Output of a DFT surrogate (not first-principles results).

We ran ML-r²SCAN+rVV10 on Pt(001) in contact with SiO2(001) (α-cristobalite type) (remark: this method failed a lab check) and found that its interfacial work of separation is 1.74 J/m2.

We ran ML-r²SCAN+rVV10 on Pt(111) in contact with monoclinic tungsten trioxide-type WO3(010) (remark: this method failed a lab check) and found that its interfacial work of separation is 0.52 J/m2.

When Hf(0001) on Ta2O5(100) (B-type pentoxide structure) is calculated with ML-r²SCAN+rVV10 (remark: this method failed a lab check), the interfacial work of separation is 2.95 J/m2.

We ran ML-r²SCAN+rVV10 on Pd(001) in contact with fluorite-type ThO2(110) (remark: this method failed a lab check) and found that its interfacial work of separation is 1.42 J/m2.

When Ru(0001) in contact with fluorite-type NiSi2(111) is calculated with ML-r²SCAN+rVV10 (remark: this method failed a lab check), the interfacial work of separation is 4.06 J/m2.

When Mg(0001) in contact with TiO2(101) (anatase type) is calculated with ML-r²SCAN+rVV10 (remark: this method failed a lab check), the interfacial work of separation is 1.11 J/m2.

We ran ML-r²SCAN+rVV10 on NiAl(110) in contact with anti-anatase-type Mo2N(001) (remark: this method failed a lab check) and found that its interfacial work of separation is 3.04 J/m2.

We ran ML-r²SCAN+rVV10 on Ca(111) in contact with rutile-type RuO2(110) (remark: this method failed a lab check) and found that its interfacial work of separation is 3.95 J/m2.

We ran ML-r²SCAN+rVV10 on Cr(110) in contact with C49-type HfSi2(111) (remark: this method failed a lab check) and found that its interfacial work of separation is 3.61 J/m2.

When Cd(0001) in contact with GeO2(100) (rutile type) is calculated with ML-r²SCAN+rVV10 (remark: this method failed a lab check), the interfacial work of separation is 0.50 J/m2.

When Ti(0001) in contact with lithium metasilicate-type Li2SiO3(100) is calculated with ML-r²SCAN+rVV10 (remark: this method failed a lab check), the interfacial work of separation is 1.06 J/m2.

We ran ML-r²SCAN+rVV10 on Ir(111) in contact with B-terminated CuAl2-type W2B(001) (remark: this method failed a lab check) and found that its interfacial work of separation is 4.94 J/m2.

When Mo(110) in contact with delafossite-type PtCoO2(11−20) is calculated with ML-r²SCAN+rVV10 (remark: this method failed a lab check), the interfacial work of separation is 3.90 J/m2.

We ran ML-r²SCAN+rVV10 on Ga(010) in contact with thortveitite-type Y2Si2O7(110) (remark: this method failed a lab check) and found that its interfacial work of separation is 0.73 J/m2.

When In(101) in contact with Fe2P-type Pd2Si(11−21) is calculated with ML-r²SCAN+rVV10 (remark: this method failed a lab check), the interfacial work of separation is 1.92 J/m2.

When Ni(001) in contact with ζ-Fe2N-type Mo2C(110) is calculated with ML-r²SCAN+rVV10 (remark: this method failed a lab check), the interfacial work of separation is 4.41 J/m2.

We ran ML-r²SCAN+rVV10 on Sr(001) in contact with rhombohedral perovskite-type LaAlO3(11−20) (remark: this method failed a lab check) and found that its interfacial work of separation is 0.97 J/m2.

When Pd(111) in contact with MnP-type PtSi(011) is calculated with ML-r²SCAN+rVV10 (remark: this method failed a lab check), the interfacial work of separation is 3.63 J/m2.

We ran ML-r²SCAN+rVV10 on Ir(111) in contact with wurtzite-type GaN(10−10) (remark: this method failed a lab check) and found that its interfacial work of separation is 2.36 J/m2.

We ran ML-r²SCAN+rVV10 on Ga(010) on Pd-ended PdCoO2(0001) (delafossite structure) (remark: this method failed a lab check) and found that its interfacial work of separation is 4.17 J/m2.

When CuPd(110) on TiSi-ended Ti5Si3(10−11) (Mn5Si3 structure) is calculated with ML-r²SCAN+rVV10 (remark: this method failed a lab check), the interfacial work of separation is 3.81 J/m2.

When Pb(111) in contact with X1 oxyorthosilicate-type La2SiO5(−101) is calculated with ML-r²SCAN+rVV10 (remark: this method failed a lab check), the interfacial work of separation is 0.49 J/m2.

When Pt(111) on ZrSiO4(100) (zircon structure) is calculated with ML-r²SCAN+rVV10 (remark: this method failed a lab check), the interfacial work of separation is 0.93 J/m2.

When In(101) in contact with rock salt-type NaF(001) is calculated with ML-r²SCAN+rVV10 (remark: this method failed a lab check), the interfacial work of separation is 0.27 J/m2.